* Zr2Co2Au (space group P4/mbm): ML-r2SCAN ħω_p 2.84 eV
* Zr4BeB15Pt13 (space group P-1): ML-r2SCAN ħω_p 2.77 eV
* TiV2Ir (space group F-43m): ML-r2SCAN, from the Fermi surface ⟨ωp⟩ 4.13 eV
* TiMo4Co3 (space group R-3m): ML-r2SCAN ħω_p 3.21 eV
* TlAg4F7 (space group Immm): ML-r2SCAN+rVV10 ħω_p 0.65 eV
* Ta9Zn3GePt2 (space group P21): ML-r2SCAN ħω_p 2.25 eV
* LaScGa6 (space group P4/mmm): ML-r2SCAN ħω_p 5.88 eV
* Nb11Tl6Ir3O25 (space group Imm2): ML-r2SCAN ħω_p 1.64 eV
* Ni2PtSe6 (space group C2/m): ML-r2SCAN+rVV10 ħω_p 2.33 eV
* SrMg2Cu2 (space group P63/mmc): ML-r2SCAN ħω_p 5.35 eV
* ZnNbN (space group Pm): ML-r2SCAN ħω_p 3.98 eV
* Ta2MoS6 (space group P63/mcm): ML-r2SCAN, from the Fermi surface ⟨ωp⟩ 1.80 eV
* TaLiPt2 (space group P4/mmm): ML-r2SCAN ħω_p 6.27 eV
* LaNi4As3 (space group P4/mmm): ML-r2SCAN ħω_p 4.43 eV
* ZrPdAu (space group P63/mmc): ML-r2SCAN ħω_p 4.64 eV
* Zr2CuP2 (space group P63/mmc): ML-r2SCAN ħω_p 3.29 eV